The numbers that follow are not calculations or measurements: all are machine-learned estimates of what the specified method would give. Some random noise has been added.

Turning to one Sc atom in an interstitial position at the plane of contact between LaGe and Ge(001) (remark: an idealized interface), the estimated r2SCAN dopant segregation energy (positive if the dopant prefers the semiconductor interior to every interface site) amounts to about -1.4 eV.
We report the estimated r2SCAN solute segregation energy (energy with the dopant at its preferred interface site less that with it in the semiconductor) for an interstitial Na atom at the plane of contact between Re and Si(001) (remark: an idealized interface) as about -1.35 eV.
Our estimated r2SCAN estimate of the interface segregation energy (lowest-energy interface site minus semiconductor bulk site) for an interstitial H atom at the plane of contact between amorphous Al0.6Si0.4O1.7 and Si(001) (remark: an idealized interface; a learned potential made the glass) is -0.86 eV.
Using estimated r2SCAN, we find that the interfacial segregation energy (energy at the preferred interface site, taking the semiconductor interior as zero) for C at an interstitial site at the junction of TaNi3 (relaxed from COD 1522612) and Si(001) (remark: an idealized interface) is -2.50 eV.
Question: For the Cl_i defect at the interface between CaSi (CrB type) and Ge(001) (remark: an idealized interface), what is the segregation energy (best interface site versus semiconductor bulk, negative values favour pile-up) in estimated r2SCAN? Answer: about -4.4 eV.
In estimated r2SCAN, the segregation energy associated with interstitial Ni at the buried interface of amorphous Ga2O3-covered Si(001) (remark: an idealized interface; a learned potential made the glass) is -0.66 eV.
The segregation energy (negative when the best interface site is more stable than a site inside the semiconductor) that estimated r2SCAN assigns to an interface between Nb and SiGe(110) containing an extra F atom between lattice sites (remark: an idealized interface) is -1.23 eV.
In the case of the N-on-Si substitution at the interface between Ir2Si and Si(111) (remark: an idealized interface), the segregation energy (dopant energy at the best interface site minus that inside the semiconductor) from estimated r2SCAN is -1.3 eV.
In the estimated r2SCAN description of the Co interstitial at the interface between Er5Si3 and Ge(111) (remark: an idealized interface), the interfacial segregation energy (energy at the preferred interface site, taking the semiconductor interior as zero) is -1.77 eV.
Property: interfacial segregation energy (energy at the preferred interface site, taking the semiconductor interior as zero); system: one N atom in place of a host Si atom at the boundary between Si(001) and a film of Rh (fcc) (remark: an idealized interface); estimated r2SCAN value: -2.6 eV.
Turning to In occupying one Si site at the boundary between Si(111) and a film of Yb3Ge5 (remark: an idealized interface), the estimated r2SCAN segregation energy amounts to about -1.25 eV.
For P on the Si sublattice at the junction of Ba and Si(001) (remark: an idealized interface), we find the estimated r2SCAN energy of segregation (dopant at the optimal interface site minus dopant in the semiconductor) to be -0.7 eV.
For a system consisting of Co at an interstitial site at the interface of PdCu3 on Si(110) (remark: an idealized interface), the estimated r2SCAN best-site segregation energy is -1.8 eV.
For Ni2In3 (relaxed from COD 1538148) on Si(001) with a substitutional N atom at the interface (remark: an idealized interface), the segregation energy (minimum dopant energy over interface sites minus its energy within the semiconductor) at the estimated r2SCAN level of theory is about -2.5 eV.
This section concerns a single Cr interstitial at the V3B2 (relaxed from COD 1510850)/Si(111) interface (remark: an idealized interface), whose best-site segregation energy in estimated r2SCAN is -3.2 eV.
System: an interface between CoSi2 and Ge(111) containing an extra N atom between lattice sites (remark: an idealized interface); functional: estimated r2SCAN; best-site segregation energy (interface minus semiconductor interior): -1.7 eV.
According to estimated r2SCAN, the interfacial segregation energy for In on the Ge sublattice at the junction of ZrGe2 and Ge(111) (remark: an idealized interface) equals -0.9 eV.
The value we adopt for the estimated r2SCAN dopant segregation energy (positive if the dopant prefers the semiconductor interior to every interface site) of one Pd atom in an interstitial position at the interface of Mg on Si(001) (remark: an idealized interface) is -1.8 eV.
